Surrogate-model predictions

film of Al3Sc(111) on LaGaO3(010) / ML-predicted r2SCAN+rVV10 (remark: this method failed a lab check: a work of adhesion's change between two substrates) / work of separation 2.6 J/m²
hexagonal PtSn(10-10) covered by tetragonal FeNi(101) / ML-predicted r2SCAN+rVV10 / work of separation 2.4 J/m²